ML-HSE06 hybrid DFT gives GaS2 in P-1, #2 a sub-bandgap reflectance of 0.145. ML-HSE06 hybrid DFT predicts that Li6SnTe3Se3S8 in Aea2, #41 has a sub-bandgap reflectance of 0.189.